Estimates, from a fitted model

For each compound: ML-estimated resistivity [μΩ-cm]; ML-estimated highest zone-center phonon frequency [cm⁻¹]; ML-estimated rigidity [GPa]
ScCoHfTaC₄ = 84 810 147
cubic Rh₄Ce₁₃Ca₃ (No. 223) = 169 190 14.2
Al₃YCe = 62 320 44.9
Re₄CoHoGe₂ = 158 300 82
RhGa₃Eu₂ = 106 220 33.1
Mn₂AlCd₀.₀₅B₁.₉₅ = 568 810 100
PtCu₂Zr = 49.9 220 56
Sr₃GeN = 226 340 30.0